Estimated by a model fitted to DFT

monoclinic HfO2 (P21/c), Sn in place of one Hf atom beside substitutional Cu on the Hf sublattice by ML-estimated HSE06 => charge-conserving binding energy for Cu_Hf(0) + Sn_Hf(0) → Cu_Hf–Sn_Hf(0) 0.22 eV
4H-SiC (P63mc), Ag_Si-C_i pair by ML-estimated HSE06 => energy released by the reaction Ag_Si(-1) + C_i(0) → Ag_Si–C_i(-1) 2.71 eV